Estimates for ideal, clean interfaces

We ran estimated r2SCAN+rVV10 on a Sb(0001)/Sn-terminated 211 MAX-type Ti₂SnC(0001) stack (remark: this method has passed no lab check, and failed one on pairs that react) and found that its work of separation is 0.63 J/m².

We ran estimated r2SCAN+rVV10 on the CaWO₄(101) [I4₁/a]/ZnSiN₂(100) [Pna2₁] interface and found that its work of separation is 1.36 J/m².

When the Yb(111) [Fm3̄m]/TaGe₂(101̄0) [P6₂22] interface is calculated with estimated r2SCAN+rVV10, the work of separation is 2.45 J/m².

We ran estimated r2SCAN+rVV10 on the ZrGe(010) [Pnma]/Cu(111) [Fm3̄m] interface and found that its work of separation is 2.82 J/m².

When P63/mmc Ti(10-11) on I4/mmm Sr3Ti2O7(001) is calculated with estimated r2SCAN+rVV10 (remark: this method failed a lab check: work of separation), the work of separation is 2.07 J/m².

We ran estimated r2SCAN+rVV10 on the TiGe₂(111) [Fddd]/NaRhO₂(101̄4) [R3̄m] interface (remark: this method failed a lab check: work of separation) and found that its work of separation is 1.61 J/m².

When the NiSi₂(110) [Fm3̄m]/Si₃N₄(101̄0) [P31c] interface is calculated with estimated r2SCAN+rVV10 (remark: this method failed a lab check: work of separation), the work of separation is 2.36 J/m².

We ran estimated r2SCAN+rVV10 on the BaSb₂O₆(112̄0) [P3̄1m]/AgAlTe₂(110) [I4̄2d] interface and found that its work of separation is 1.15 J/m².

We ran estimated r2SCAN+rVV10 on the LiPb(101̄1) [R3̄m]/Pt₂Si₃(0001) [P6₃/mmc] interface and found that its work of separation is 2.02 J/m².

We ran estimated r2SCAN+rVV10 on the FeNi₃(111) [Pm3̄m]/Ti₂GaN(0001) [P6₃/mmc] interface and found that its work of separation is 5.43 J/m².

When the Dy(101̄1) [P6₃/mmc]/TaN(112̄0) [P6̄2m] interface is calculated with estimated r2SCAN+rVV10, the work of separation is 3.65 J/m².

We ran estimated r2SCAN+rVV10 on the Hf(101̄0) [P6₃/mmc]/HoTl(100) [Pm3̄m] interface and found that its work of separation is 2.94 J/m².